Properties predicted by machine learning for possibly hypothetical materials:

ML-r2SCAN+rVV10 predicts that CuTeSeCl (space group P21/c) (at 300 K) has a lattice contribution to thermal conductivity in the isotopically pure limit of 1.39 W/m·K.

ML-r2SCAN gives AlBiTeO6 (space group P-6c2) (at T = 300 K) a lattice contribution to thermal conductivity in the isotopically pure limit of 7.4 W/m·K.

ML-r2SCAN gives Hf3CO4 (space group Cmcm) (temperature: 300) a κL (avg., isotopically pure, 300 K, r2SCAN-BTE) of 14.7 W/m·K.

ML-r2SCAN gives C9H16O3 (space group R-3m) a κL (avg., isotopically pure, 300 K, r2SCAN-BTE) of 1.67 W/m·K.

ML-r2SCAN+rVV10 predicts that CdAlBr4 (space group P-1) (at 300 K) has a lattice contribution to thermal conductivity in the isotopically pure limit of 0.49 W/m·K.

ML-r2SCAN+rVV10 predicts that YGa3Sb4 (space group P-43m) (at T = 300 K) has a lattice contribution to thermal conductivity in the isotopically pure limit of 4.3 W/m·K.

ML-r2SCAN predicts that Al48Ge11SiO96 (space group C2/m) has a κL (avg., isotopically pure, 300 K, r2SCAN-BTE) of 23.1 W/m·K.

ML-r2SCAN gives SnAu2SrS4 (space group I222) (at T = 300 K) a lattice contribution to thermal conductivity in the isotopically pure limit of 0.95 W/m·K.